Surrogate-model predictions

Q: What does surrogate r2SCAN+rVV10 give for Pnma PtSi(101) on P63/mmc Ti2GaN(0001)?
A: The separation work is 4.6 J/m2.

Task: estimate the surrogate r2SCAN+rVV10 result for Im-3m Mo(110) on Pm-3m HfIr3(110).
Answer: separation work 5.7 J/m2

Q: What does surrogate r2SCAN+rVV10 give for Pbam Ti9Se2(010) on I4/mmm Pt2Si(101)?
A: The separation work is 2.5 J/m2.

Q: What does surrogate r2SCAN+rVV10 give for NbSb2(10-1)/Ru(10-10)?
A: The separation work is 2.9 J/m2.

Q: What does surrogate r2SCAN+rVV10 give for Y2C3(110)/Nb(100)?
A: The separation work is 3.7 J/m2.

Q: What does surrogate r2SCAN+rVV10 give for Pnma PtSi(101) on Fm-3m Rh(100)?
A: The separation work is 4.1 J/m2.

Q: What does surrogate r2SCAN+rVV10 give for RuAl(110) on Zr-ended SrZrO3(101) (orthorhombic perovskite structure) (remark: this method failed a lab check: a work of adhesion's change between two substrates)?
A: The ideal work of separation (W_sep) is 1.5 J/m2.

Task: estimate the surrogate r2SCAN+rVV10 result for Pbcn W2C(101) on Cmmm Nb5B6(010).
Answer: separation work 4.6 J/m2

Task: estimate the surrogate r2SCAN+rVV10 result for Fd-3m Ag2MoO4(110) on F-43m ZnS(110).
Answer: separation work 0.9 J/m2

Task: estimate the surrogate r2SCAN+rVV10 result for NiSb(10-11)/CrN(100) (remark: this method failed a lab check: work of separation).
Answer: separation work 2.1 J/m2

Task: estimate the surrogate r2SCAN+rVV10 result for P21/m Pt6Si5(001) on Fm-3m Co2MnSn(111).
Answer: separation work 4.1 J/m2

Q: What does surrogate r2SCAN+rVV10 give for CoPt(001)/IrGe(101)?
A: The separation work is 3.7 J/m2.

Task: estimate the surrogate r2SCAN+rVV10 result for MgCu2(100)/BaNiO3(11-20) (remark: this method failed a lab check: work of separation).
Answer: separation work 2.4 J/m2

Task: estimate the surrogate r2SCAN+rVV10 result for SiO2(101) [I-42d]/YOF(0001).
Answer: separation work 1.7 J/m2

Task: estimate the surrogate r2SCAN+rVV10 result for Ti2O(0001)/SrPd5(10-10).
Answer: separation work 5.1 J/m2

Task: estimate the surrogate r2SCAN+rVV10 result for IrGe(001)/IrSi(011).
Answer: separation work 3.8 J/m2

Task: estimate the surrogate r2SCAN+rVV10 result for YNi2(100)/monoclinic BiVO4(010) (remark: this method failed a lab check: work of separation).
Answer: separation work 2.2 J/m2

Task: estimate the surrogate r2SCAN+rVV10 result for P63/mmc Be(0001) on P4/nmm NaMgAs(001) (remark: this method failed a lab check: work of separation).
Answer: separation work 0.6 J/m2

Task: estimate the surrogate r2SCAN+rVV10 result for Fd-3m Fe3O4(111) on P63/mmc WSe2(0001) (remark: this method failed a lab check: work of separation).
Answer: separation work 0.3 J/m2

Task: estimate the surrogate r2SCAN+rVV10 result for Fe3C(010)/CaI2(0001) (remark: this method failed a lab check: work of separation).
Answer: separation work 0.1 J/m2

Q: What does surrogate r2SCAN+rVV10 give for YB2(10-10)/PtCoO2(01-12)?
A: The separation work is 4.1 J/m2.

Task: estimate the surrogate r2SCAN+rVV10 result for Ar(110)/cubic ZnS(110).
Answer: separation work 0.2 J/m2

Q: What does surrogate r2SCAN+rVV10 give for SiTe2(10-10)/La2SiO5(100) (remark: this method failed a lab check: work of separation)?
A: The separation work is 0.4 J/m2.

Task: estimate the surrogate r2SCAN+rVV10 result for CrB4(101)/Cu2ZnSnS4(100) (remark: this method failed a lab check: work of separation).
Answer: separation work 1.8 J/m2

Q: What does surrogate r2SCAN+rVV10 give for the interface between Ba(110) and ZrO2-terminated cubic perovskite-type BaZrO3(001) (remark: this method failed a lab check: a work of adhesion's change between two substrates)?
A: The ideal work of separation (W_sep) is 1.2 J/m2.

Task: estimate the surrogate r2SCAN+rVV10 result for SrCaSi(001)/Rb2S(111).
Answer: separation work 0.4 J/m2

Q: What does surrogate r2SCAN+rVV10 give for Ir3Ge7(110)/cubic GaN(110) (remark: this method failed a lab check: work of separation)?
A: The separation work is 2 J/m2.

Task: estimate the surrogate r2SCAN+rVV10 result for KCuO2(010)/PtF4(110).
Answer: separation work 0.9 J/m2

Q: What does surrogate r2SCAN+rVV10 give for TmMg(100)/ScB2(11-20)?
A: The separation work is 3.2 J/m2.

Q: What does surrogate r2SCAN+rVV10 give for VB2(10-12)/cubic TaN(100)?
A: The separation work is 4.6 J/m2.

Task: estimate the surrogate r2SCAN+rVV10 result for Ac(100)/IrO2(110).
Answer: separation work 4.4 J/m2

Q: What does surrogate r2SCAN+rVV10 give for the interface between Zr(0001) and rock salt-type KCl(110) (remark: this method failed a lab check: a work of adhesion's change between two substrates)?
A: The ideal work of separation (W_sep) is 0.9 J/m2.